Machine-learning estimates for possibly hypothetical materials

- CaSn3 on 4H-SiC(0001): ML-r²SCAN with HSE06 band edges (remark: this method failed a lab check) E$_{c}$ − E$_{F}$ at the interface 1.40 eV
- orthorhombic Be$_{2}$GaPN$_{4}$ (Pmn2$_{1}$, no. 31), neutral phosphorus monovacancy, μ_P at the P-rich limit: ML-r²SCAN ΔE$_{f}$ 9.75 eV
- orthorhombic BiZrNbO$_{6}$ (Pna2$_{1}$, no. 33), temperature: 300: ML-r²SCAN isotropic average of the lattice thermal conductivity tensor at room temperature without isotopic disorder (phonon Boltzmann equation, r2SCAN meta-GGA) 1.69 W/m-K
- amorphous Al39B34Ca14Si13 oxide: ML-r²SCAN (remark: a learned potential made the glass) zero-frequency dielectric constant 6.48